Crystal; Space group; Functional; Im ε_inter at ħω = 0.5 eV
Fe5Pd3; C2/m, monoclinic; ML-r²SCAN; 63